# Estimates from a network trained on simulations for real and hypothetical materials

We ran ML-r2SCAN+rVV10 on amorphous Ge45Si36P19 (at.%) (remark: a learned potential made the glass) and found that its density (d) is 4.18 g/cm³.
We ran ML-r2SCAN+rVV10 on amorphous Nb6As9Te12Se73 (at.%) (remark: a learned potential made the glass) and found that its density (d) is 4.56 g/cm³.